# Properties predicted by machine learning for known or invented materials

| Formula | Space group | Case | Theory | Result |
|---|---|---|---|---|
| MnZn2Ge2O8(100) surface | C2/c | from the bulk band edges | ML-r²SCAN+U | IP 6.48 eV |
| HfSbSe | P4/nmm | (100) surface | ML-DFT-r2SCAN | surface energy γ 0.34 J m⁻² |